Surrogate-model predictions

Q: What does estimated DFT-HSE06 give for Be on Hf's site next to La on Hf's site in HfO2 in Pca21?
A: The binding energy (positive if they attract) (Be_Hf(-2) + La_Hf(-1) → Be_Hf–La_Hf(-3)) is 0.25 eV.